Machine-learning estimates for materials that may not exist (not first-principles results)

Crystal; Symmetry; Functional; F_vib(100 K) [meV per atom]
triclinic Cu3Cr2O9; P-1; ML-r2SCAN; 70
LiNd2Ag5S4; Cm; ML-r2SCAN+rVV10; 20
NiIrCl6; P-31c; ML-r2SCAN+U; 32
Ca2PtGaO6; P4/mmm; ML-r2SCAN+U; 59